Neural-network predictions for known or invented materials (not calculations).

CCrO3 in P-31c by ML-r2SCAN and r2SCAN+rVV10 -> ε_s 8.1
Zn2Zr5O12 in P2/c by ML-DFT (r2SCAN) -> ε_s 23.6